Output of a DFT surrogate for materials that may not exist

Calculations on orthorhombic Mn-Ru-Rh compound Mn2RuRh (space group Pmmm, No. 47) with ML-r²SCAN yield a predicted band gap with spin-orbit coupling of 0.00 eV.

With ML-r²SCAN, we obtain for orthorhombic scandium silver germanide Sc3Ag4Ge4 (space group Immm, No. 71) a lowest plasma frequency of 2.10 eV.

With ML-r²SCAN, we obtain for Ti3Mn2CoGeSb2 (space group P4/mmm) a reflectance (450 nm) of 47.0 %.

Calculations on Sc6TaZn4Ni6Au6 (space group P4/mmm) with ML-r²SCAN yield a reflectance (550 nm) of 53.3 %.

Calculations on orthorhombic thallium aluminum oxide TlAlO3 (space group Pnma, No. 62) with ML-r²SCAN yield a vibrational free energy (1000 K) of -211 meV/atom.

Calculations on orthorhombic V4Zn6Ga3Si2PIr8 (space group Pmmm, No. 47) with ML-r²SCAN yield a resistivity times mean free path along best axis of 17.8 ×10⁻¹⁶ Ω m².

With ML-r²SCAN, we obtain for monoclinic Y2Cu6Si6RhW3 (space group C2/m, No. 12) an elastic constant (C13) of 107 GPa.

With ML-r²SCAN, we obtain for tetragonal Ni-Pt-Cd compound NiPt2Cd (space group P4/mmm, No. 123) a reflectance (dip in reflectance) of 56.7 %.